Rough figures, taken from calculations and perturbed at random.

The entry for C incorporated on the O sublattice paired with Ti incorporated on the Hf sublattice in HfO₂ (Pca2₁) (remark: the host may rearrange around C_O–Ti_Hf(+4); the host may rearrange around C_O(+4)) records the approximate PBE0 association energy for C_O (q = +4) + Ti_Hf (q = 0) → (C_O–Ti_Hf) (q = +4) (positive if bound) as about 1.17 eV.
Applied to Ga on a lattice site paired with In on a lattice site in Ge, approximate hybrid DFT (HSE06) gives the association energy for E_F at the CBM (positive if bound) as about -0.4 eV.
Q: What is the approximate hybrid DFT (HSE06) association energy for Ti_Hf (q = +1) + Hᵢ (q = +1) → (Ti_Hf–Hᵢ) (q = +2) (positive if bound) for Ti incorporated on the Hf sublattice paired with a H interstitial defect in o-HfO₂ (Pca2₁)? A: about 0.13 eV.
Property: association energy for Va_Ge (q = -1) + Va_Si (q = -1) → (Va_Ge–Va_Si) (q = -2) (positive if bound); system: a germanium–silicon divacancy in zinc blende Si₀.₅Ge₀.₅ (ordered alloy structure) (remark: v_Ge–v_Si can rearrange into a lower defect; v_Ge(-1) can rearrange into a lower defect); approximate hybrid DFT (HSE06) value: about 2.05 eV.
Property: association energy for Sn_Si (q = 0) + Liᵢ (q = -1) → (Sn_Si–Liᵢ) (q = -1) (positive if bound); system: Sn incorporated on the Si sublattice paired with a Li interstitial defect in alpha-quartz SiO₂ (P3₂21) (remark: the host may rearrange around Sn_Si–Li_i(-1); the host may rearrange around Li_i(-1)); approximate PBE0 value: 3.6 eV.
We report the approximate hybrid DFT (HSE06) association energy for C_O (q = -2) + Mg_Al (q = -1) → (C_O–Mg_Al) (q = -3) (positive if bound) for C incorporated on the O sublattice paired with Mg incorporated on the Al sublattice in sapphire (Al₂O₃) (remark: C_O–Mg_Al(-3) has rearranged away from the named sites) as about -0.44 eV.
With the approximate DFT (r2SCAN) functional, the association energy for F_O (q = +1) + Hᵢ (q = +1) → (F_O–Hᵢ) (q = +2) (positive if bound) for F on O's site next to interstitial H in bixbyite In2O3 (Ia-3) works out to about -0.3 eV.
Going by approximate hybrid DFT (HSE06), the association energy for Sr_Hf (q = -1) + Sr_Hf (q = 0) → (Sr_Hf–Sr_Hf) (q = -1) (positive if bound) for Sr incorporated on the Hf sublattice paired with Sr incorporated on the Hf sublattice in HfO₂ (Pca2₁) should be 0.26 eV.
The approximate DFT (r2SCAN) value of the association energy for Mg_Si (q = -1) + Si_C (q = 0) → (Mg_Si–Si_C) (q = -1) (positive if bound) for Mg on Si's site next to Si on C's site in 4H-SiC (P63mc) is 1.03 eV.
For O incorporated on the As sublattice paired with a vacant As site in GaAs (remark: O_As–v_As(-2) can rearrange into a lower defect; the host may rearrange around O_As–v_As(-2); O_As–v_As can rearrange into a lower defect; the host may rearrange around O_As(-1); v_As can rearrange into a lower defect), the approximate hybrid DFT (HSE06) association energy for O_As (q = -1) + Va_As (q = -1) → (O_As–Va_As) (q = -2) (positive if bound) is 0.65 eV.
Within the approximate DFT (r2SCAN) approximation, the association energy for Ga_Hf (q = -1) + Ti_Hf (q = -2) → (Ga_Hf–Ti_Hf) (q = -3) (positive if bound) for Ga incorporated on the Hf sublattice paired with Ti incorporated on the Hf sublattice in ordered Hf₀.₅Zr₀.₅O₂ (Pc, ordered alloy structure) takes the value about 0.3 eV.
With approximate DFT (r2SCAN), the association energy for C_O (q = -1) + Hᵢ (q = +1) → (C_O–Hᵢ) (q = 0) (positive if bound) for C incorporated on the O sublattice paired with a H interstitial defect in corundum (Al₂O₃) is about 2.4 eV.
